Estimated by a model fitted to DFT

| crystal | method | remark | W<sub>sep</sub> [J m-2] |
|---|---|---|---|
| PdTe<sub>2</sub> (0001) on top of CaSb<sub>2</sub>O<sub>6</sub> (10-11) | ML-estimated r2SCAN+rVV10 | this method failed a lab check: work of separation | 0.4 |
| DyNiSb (100) on top of AlSb (100) | ML-estimated r2SCAN+rVV10 | - | 2.3 |
| ZnSe (110) on top of Ag<sub>2</sub>ZnSnS<sub>4</sub> (001) | ML-estimated r2SCAN+rVV10 | - | 0.4 |
| TaO<sub>2</sub> (101) on top of LaNi<sub>2</sub> (111) | ML-estimated r2SCAN+rVV10 | - | 1.8 |
| W<sub>5</sub>Si<sub>3</sub> (101) on top of YIr<sub>2</sub> (111) | ML-estimated r2SCAN+rVV10 | - | 4.6 |
| fcc Co (111) on top of monoclinic HfO<sub>2</sub> (10-1) | ML-estimated r2SCAN+rVV10 | this method failed a lab check: work of separation | 1.7 |
| V<sub>3</sub>Sb (111) on top of NiTe<sub>2</sub> (0001) | ML-estimated r2SCAN+rVV10 | - | 2.7 |
| TaIrTe<sub>4</sub> (001) on top of LaH<sub>2</sub> (110) | ML-estimated r2SCAN+rVV10 | - | 0.9 |
| LaOBr (001) on top of AlInP<sub>2</sub> (112) [zincblende (110)] | ML-estimated r2SCAN+rVV10 | - | 0.3 |
| Li(110) on NaF(110) (rock salt structure) | ML-estimated r2SCAN+rVV10 | this method failed a lab check: a work of adhesion's change between two substrates | 0.8 |
| WC (10-10) on top of NbBO<sub>4</sub> (110) | ML-estimated r2SCAN+rVV10 | this method failed a lab check: work of separation | 1.3 |
| Y(0001) on Ca-ended CaZrO3(010) (orthorhombic perovskite structure) | ML-estimated r2SCAN+rVV10 | this method failed a lab check: a work of adhesion's change between two substrates | 1.6 |